Calculated results with some random noise added

* θ-Al2O3, vacancy on the Al site: approximate HSE06 (remark: v_Al(-3) may not be converged) -2/-3 level, VBM-referenced 2.08 eV
* β-Ga2O3, vacancy left by a missing O atom with Zr substituting for Ga as its nearest neighbour: approximate HSE06 (remark: Zr_Ga–v_O(+3) has rearranged away from the named sites) binding energy (positive if they attract) (Zr_Ga(+1) + v_O(+2) → Zr_Ga–v_O(+3)) -0.39 eV
* HfZrO4 in Pc, yttrium in place of one zirconium atom beside yttrium replacing a hafnium atom, an ordered alloy: approximate HSE06 stabilization energy of the pair in Y_Hf(0) + Y_Zr(0) → Y_Hf–Y_Zr(0) 0.5 eV
* wurtzite GaN, P at a N site beside a Ca_Ga substitution: approximate HSE06 (remark: Ca_Ga–P_N(+5) can rearrange into a lower defect; Ca_Ga–P_N(+5) may not be converged; Ca_Ga–P_N can rearrange into a lower defect) complex binding energy, Ca_Ga(+1) + P_N(+1) + 3 h⁺ → Ca_Ga–P_N(+5) 2.95 eV
* polar orthorhombic HfO2, Si_Hf-Sr_Hf pair: approximate HSE06 (remark: the host may rearrange around Si_Hf–Sr_Hf(0)) transition level above valence band (0/-2) 1.9 eV
* β-Si3N4, extra, interstitial oxygen atom next to an oxygen atom at an interstitial site: approximate HSE06 (remark: O_i–O_i can rearrange into a lower defect; the host may rearrange around O_i(-2)) defect-pair binding energy for O_i(-2) + O_i(0) → O_i–O_i(-2) 2.26 eV
* zinc-blende AlAs, Al vacancy beside Te at an As site: approximate HSE06 (remark: v_Al can rearrange into a lower defect) association energy for Te_As(+1) + v_Al(-3) → Te_As–v_Al(-2) 2.41 eV
* zircon (ZrSiO4), nearest-neighbor pair of Y in place of one Zr atom and F replacing an O atom: approximate HSE06 neutral-state association energy 6.58 eV
* diamond cubic Si in Fd-3m, complex of the O interstitial and Te at a site normally held by Si at nearest-neighbour separation: approximate HSE06 neutral binding energy 0.18 eV
* Y3Al5O12 in Ia-3d, Be on interstitial sites carrying total charge +2, garnet: approximate r2SCAN migration barrier (in all three dimensions) 1.2 eV
* bixbyite In2O3, C_O-Ga_In pair: approximate HSE06 binding energy for C_O(+2) + Ga_In(0) → C_O–Ga_In(+2) 1.22 eV
* 4H-SiC, B in place of one C atom paired with a C interstitial: approximate HSE06 binding energy (positive if they attract) (between neutral defects) 2.76 eV
* monoclinic ZrO2, nearest-neighbor pair of F in place of one O atom and substitutional Cl on the O sublattice: approximate HSE06 transition level above valence band (+2/+1) 4.94 eV
* rock-salt MgO, complex of Na at a Mg site and a vacant Mg site: approximate HSE06 ε(-2/-3) above the valence band maximum 2.18 eV
* Rh in Fm-3m, Ga_Rh + V_Rh complex, fcc: approximate r2SCAN activation energy for migration (in all three dimensions) 1.95 eV
* crystalline InGaZnO4, with Ga and Zn ordered in rows, complex of Si on the Ga site and an extra, interstitial F atom: approximate HSE06 (remark: Si_Ga–F_i(0) can rearrange into a lower defect; Si_Ga–F_i can rearrange into a lower defect) thermodynamic charge transition level (+1/0) from the valence band 0.5 eV
* bulk 2H-MoS2, first-neighbour pair formed by the Se-on-S substitution and a single F atom replacing S: approximate HSE06 (remark: F_S–Se_S(-1) has its parts in two layers) binding energy (positive if they attract) (F_S(-1) + Se_S(0) → F_S–Se_S(-1)) 0.17 eV
* rutile SnO2 in P42/mnm, complex of Al on the Sn site and a vacant O site: approximate HSE06 binding energy (positive if they attract) (Fermi level at the valence band's top) 0.56 eV
* zinc-blende GaAs, one Be atom in place of a host Ga atom as a nearest neighbour of Mg occupying one Ga site: approximate HSE06 defect-pair binding energy for Be_Ga(-1) + Mg_Ga(-1) → Be_Ga–Mg_Ga(-2) -0.27 eV
* Ge in Fd-3m, Mo(i), q = 0, diamond-cubic: approximate r2SCAN (remark: At the highest saddle the closed shell isn't the lowest electronic state; If the spin changes on the way, to 2 unpaired electrons, the barrier in r2SCAN in the smaller cell could be as low as 0.80 eV; If the spin changes on the way, to 4 unpaired electrons, the barrier in r2SCAN could be as low as 0.80 eV; If the spin changes on the way, to 4 unpaired electrons, the barrier in HSE06 could be as low as 0.87 eV) hopping barrier for long-range diffusion (in all three dimensions) 1.41 eV
* ZnS in F-43m, F interstitial [-1], zinc-blende: approximate r2SCAN long-range migration barrier (in all three dimensions) 1.26 eV
* zinc-blende ZnTe, Se on Te moving with a neighbouring V_Te in charge state +2: approximate r2SCAN migration barrier (in all three dimensions) 1.25 eV
* rutile GeO2, H_i defect immediately neighbouring N occupying one O site: approximate HSE06 (remark: N_O–H_i(+6) can rearrange into a lower defect; N_O–H_i(+6) may not be converged; the host may rearrange around N_O–H_i(+6); N_O(+5) can rearrange into a lower defect; N_O(+5) may not be converged; the host may rearrange around N_O(+5)) binding energy (positive if they attract) (N_O(+5) + H_i(+1) → N_O–H_i(+6)) -0.92 eV
* CoSi2 in Fm-3m, Ru(Co) diffusing via V(Co), fluorite-type: approximate r2SCAN migration energy (in all three dimensions) 2.13 eV
* α-quartz SiO2, Hf in place of one Si atom beside Ga in place of one Si atom: approximate HSE06 (remark: Ga_Si–Hf_Si(0) has rearranged away from the named sites; Ga_Si–Hf_Si(-1) is lower with its parts further apart) 0/-1 level, VBM-referenced 2.38 eV
* CaF2 in Fm-3m, F vacancy beside O at a F site: approximate HSE06 binding energy (positive if they attract) (O_F(-1) + v_F(+1) → O_F–v_F(0)) 0.64 eV
* hafnon, HfSiO4, H at an interstitial site directly beside substitutional B on the Si site: approximate HSE06 E_B (neutral) 5.92 eV
* 2H-WSe2, nearest-neighbour pair of interstitial H and substitutional Re on the W site: approximate HSE06 (remark: the donor level of Re_W is probably too deep) binding energy with the Fermi level at the conduction band's bottom 0.96 eV
* zinc-blende GaP, Mg at a site normally held by Ga as a nearest neighbour of an interstitial H atom: approximate HSE06 binding energy with the Fermi level at mid-gap 0.37 eV
* LiTaO3 in R3c, interstitially diffusing Br [-1], rhombohedral: approximate HSE06 (remark: In r2SCAN another form that isn't compact lies up to 0.5 eV below the one that the barrier counts from; The lowest form's or the saddle's largest moves, in the smaller cell and then in HSE06, add up to over 0.8 Å, so HSE06's value is less sure) rate-limiting migration barrier (in all three dimensions) 1.34 eV
* wurtzite AlN, Li occupying one Al site adjacent to the Mg-on-Al substitution: approximate HSE06 -2/-3 level, VBM-referenced 2.59 eV
* bixbyite Sc2O3, nearest-neighbor pair of a H interstitial and Mg on the Sc site: approximate HSE06 location of ε(0/-2) above the valence band edge 4.07 eV